Properties predicted by machine learning for real and hypothetical materials (not calculations):

* MgSe0.4375S0.5625/Hg0.625Cd0.3125Mg0.0625S heterojunction grown on In0.125Ga0.875As(001): ML-HSE06+SOC (remark: this method failed a lab check) electron barrier from the first layer into the second -1.58 eV
* Ga0.875In0.125Sb/Al0.625Ga0.375As0.3125Sb0.6875 heterojunction grown on InP(001): ML-HSE06+SOC (remark: this method failed a lab check) electron barrier from the first layer into the second 0.21 eV
* Cd0.4375Hg0.5625Te/Mg0.25Cd0.75Te heterojunction grown on CdTe(001): ML-HSE06+SOC (remark: this method failed a lab check) electron barrier from the first layer into the second 0.90 eV
* ZnTe0.375S0.625/Al0.125Ga0.875As0.9375Sb0.0625 heterojunction grown on GaAs(110): ML-HSE06+SOC (remark: this method failed a lab check) electron barrier from the first layer into the second -0.07 eV